Predictions of a model fitted to DFT for known or invented materials (not calculations):

We ran ML-r2SCAN meta-GGA on the (013) surface of Ti4GeSi3 (P21/m) and found that its surface energy per unit area is 1.64 J/m².